Rough figures, taken from calculations and perturbed at random

HfZrO4 in Pc, Al on Zr's site next to Ta on Hf's site, an ordered alloy by approximate DFT-HSE06 => E_b (positive = bound) for (Al_Zr-Ta_Hf)^-2 from Al_Zr^-1 + Ta_Hf^-1 0.26 eV